Machine-learning estimates

Within ML-r²SCAN+rVV10 with HSE06 band edges, monolayer α-In2Se3 (octahedral In down) on Fe(100) (remark: this method failed a lab check) is found to have an electron barrier height of 0.00 eV. CaCrTeO6 in P-31c was studied in ML-r²SCAN (remark: without LO-TO splitting), where its ω_max(Γ) equals 727 1/cm. BaTiO3(11-20) [R3m] deposited on GaN(11-20) [P6_3mc] was studied in ML-r²SCAN+rVV10 (remark: this method failed a lab check), where its ideal work of separation (W_sep) equals 1.36 J m⁻². La8Zn6Ga3Cu6 in P4/mmm was studied in ML-r²SCAN, where its bare plasma frequency ω_pl equals 2.81 eV. Within ML-r²SCAN+rVV10, Si13Te2H15SeN2O2 in R3m is found to have a ΔE_f of -0.35 eV atom⁻¹. Within ML-r²SCAN+rVV10, an Ag2HgSnTe3S(010) slab in Cm (from the bulk band edges) is found to have an ionization energy of 5.37 eV. Within ML-r²SCAN, Zr3Al8Zn3Ge4 in Pm-3m is found to have a predicted bandgap of 0.00 eV. Rb2K2ZnP2 in R-3m was studied in ML-r²SCAN, where its directionally averaged lattice thermal conductivity κ_l at 300 K for a monoisotopic composition (Peierls–Boltzmann equation, r2SCAN) equals 1.16 W/(m K). Within ML-r²SCAN+rVV10, a neutral missing tellurium atom in Cu2GeTe3 in Imm2 (in the tellurium-rich limit) is found to have a formation enthalpy of 1.69 eV. A cobalt-on-zirconium substitution in ZrO2 in P2_1/c was studied in ML-PBE0 (remark: further charges may be stable), where its trap level E_t − E_v (0/-) equals 1.20 eV. amorphous Ge55Si13Se32 was studied in ML-r²SCAN+rVV10 (remark: a learned potential made the glass), where its volumetric mass density equals 4.59 g/cm3. Within ML-HSE, YLu2O4F in Pc is found to have a predicted bandgap of 5.63 eV.